Neural-network predictions for possibly hypothetical materials (not calculations)

| crystal | symmetry | theory | mass per unit volume [g/cm^3] |
|---|---|---|---|
| Ba$_2$InF$_7$ | Pna2$_1$ | ML-DFT-r2SCAN | 5.44 |
| Ge$_4$Mo$_3$N$_9$ | Pm | ML-DFT-r2SCAN | 6.25 |